Surrogate-model predictions

Task: estimate the ML-estimated r2SCAN+rVV10 result for cubic NbC(100)/tetragonal ZrSiSe(001).
Answer: work of separation (WoS) 0.7 J/m^2

Q: What does ML-estimated r2SCAN+rVV10 give for trigonal MgI2(0001)/hexagonal Na3As(0001)?
A: The work of separation (WoS) is 0.19 J/m^2.

Task: estimate the ML-estimated r2SCAN+rVV10 result for Cr(110) on HfSiO4(100) (zircon structure) (remark: this method failed a lab check: a work of adhesion's change between two substrates).
Answer: interfacial cleavage energy 1.3 J/m^2

Q: What does ML-estimated r2SCAN+rVV10 give for Pnma Ca2Sn(100) on Pm-3m Ca3BiN(100)?
A: The work of separation (WoS) is 1.46 J/m^2.

Task: estimate the ML-estimated r2SCAN+rVV10 result for B3 BeTe(110)/orthorhombic AgCuS(010).
Answer: work of separation (WoS) 0.72 J/m^2

Task: estimate the ML-estimated r2SCAN+rVV10 result for orthorhombic SiSe2(100)/cubic MgAl2O4(111).
Answer: work of separation (WoS) 0.62 J/m^2

Task: estimate the ML-estimated r2SCAN+rVV10 result for hexagonal close-packed Os(10-11)/hexagonal MgB2(10-11).
Answer: work of separation (WoS) 4.5 J/m^2

Task: estimate the ML-estimated r2SCAN+rVV10 result for cubic ZrIr3(100)/trigonal SrGeTeO6(11-20) (remark: this method failed a lab check: work of separation).
Answer: work of separation (WoS) 2.84 J/m^2

Q: What does ML-estimated r2SCAN+rVV10 give for trigonal MgI2(0001)/rhombohedral NaBiO3(0001)?
A: The work of separation (WoS) is 0.19 J/m^2.

Task: estimate the ML-estimated r2SCAN+rVV10 result for tetragonal Mn3Ga(001)/orthorhombic Zn2SnO4(001) [spinel (100)] (remark: this method failed a lab check: work of separation).
Answer: work of separation (WoS) 2.23 J/m^2

Task: estimate the ML-estimated r2SCAN+rVV10 result for YB2(10−11) covered by Cu3Au(111) (remark: this method has passed no lab check, and failed one on pairs that react).
Answer: interfacial cleavage energy 2.8 J/m^2

Q: What does ML-estimated r2SCAN+rVV10 give for cubic Laves phase ScNi2(110)/hexagonal NbAu2(10-10)?
A: The work of separation (WoS) is 4.4 J/m^2.

Task: estimate the ML-estimated r2SCAN+rVV10 result for tetragonal FePd(101)/tetragonal AgAlSe2(101) (remark: this method failed a lab check: work of separation).
Answer: work of separation (WoS) 1.44 J/m^2

Task: estimate the ML-estimated r2SCAN+rVV10 result for orthorhombic ZnCl2(010)/t-HfO2(100).
Answer: work of separation (WoS) 1.07 J/m^2

Q: What does ML-estimated r2SCAN+rVV10 give for face-centered cubic Ag(111)/A15 Nb3Te(110)?
A: The work of separation (WoS) is 2.99 J/m^2.

Q: What does ML-estimated r2SCAN+rVV10 give for tetragonal Ta3B2(111)/orthorhombic PtGe(101)?
A: The work of separation (WoS) is 3.89 J/m^2.

Task: estimate the ML-estimated r2SCAN+rVV10 result for cubic K2O(111)/cubic ZnTe(111)A.
Answer: work of separation (WoS) 0.83 J/m^2

Q: What does ML-estimated r2SCAN+rVV10 give for orthorhombic Cu2SnTe3(101)/scheelite-type CaZnF4(112) (remark: this method failed a lab check: work of separation)?
A: The work of separation (WoS) is 0.42 J/m^2.

Task: estimate the ML-estimated r2SCAN+rVV10 result for C2/m Ta2Te3(20-1) on P63/mmc AuSn(10-11).
Answer: work of separation (WoS) 0.65 J/m^2

Task: estimate the ML-estimated r2SCAN+rVV10 result for Fd-3m YPt2(110) on P-3m1 TiSe2(0001).
Answer: work of separation (WoS) 1.38 J/m^2

Q: What does ML-estimated r2SCAN+rVV10 give for cubic LaZn(100)/cubic Si(110) (remark: this method failed a lab check: work of separation)?
A: The work of separation (WoS) is 2.93 J/m^2.

Task: estimate the ML-estimated r2SCAN+rVV10 result for hexagonal ZrB2(0001)/trigonal PtSe2(0001).
Answer: work of separation (WoS) 2.53 J/m^2

Q: What does ML-estimated r2SCAN+rVV10 give for S-terminated Ti2SC(0001) covered by Ti(0001) (remark: this method has passed no lab check, and failed one on pairs that react)?
A: The interfacial cleavage energy is 3.84 J/m^2.

Q: What does ML-estimated r2SCAN+rVV10 give for hexagonal InN(11-20)/hexagonal YCuO2(11-22)?
A: The work of separation (WoS) is 1.88 J/m^2.

Q: What does ML-estimated r2SCAN+rVV10 give for cubic GaN(100)/SiC(100) (F-43m)?
A: The work of separation (WoS) is 8.75 J/m^2.

Q: What does ML-estimated r2SCAN+rVV10 give for trigonal PtS2(0001)/rhombohedral KTbS2(10-11)?
A: The work of separation (WoS) is 0.24 J/m^2.

Q: What does ML-estimated r2SCAN+rVV10 give for cubic FeRh(110)/rhombohedral Ni3Se2(10-11)?
A: The work of separation (WoS) is 2.27 J/m^2.

Q: What does ML-estimated r2SCAN+rVV10 give for cubic TbHg(100)/rhombohedral NiTiO3(0001) (remark: this method failed a lab check: work of separation)?
A: The work of separation (WoS) is 3.42 J/m^2.

Task: estimate the ML-estimated r2SCAN+rVV10 result for P63/mmc NbSe2(0001) on Cmce LaOS(110) (remark: this method failed a lab check: work of separation).
Answer: work of separation (WoS) 0.63 J/m^2

Task: estimate the ML-estimated r2SCAN+rVV10 result for P42/mnm TaO2(110) on Ibam Ba2ZnBi2(010) (remark: this method failed a lab check: work of separation).
Answer: work of separation (WoS) 0.83 J/m^2

Q: What does ML-estimated r2SCAN+rVV10 give for NaCl-type LaBi(100)/trigonal Sm2O2S(0001) (remark: this method failed a lab check: work of separation)?
A: The work of separation (WoS) is 0.91 J/m^2.

Task: estimate the ML-estimated r2SCAN+rVV10 result for NaCl-type TbAs(100)/tetragonal AgInS2(110) (remark: this method failed a lab check: work of separation).
Answer: work of separation (WoS) 0.83 J/m^2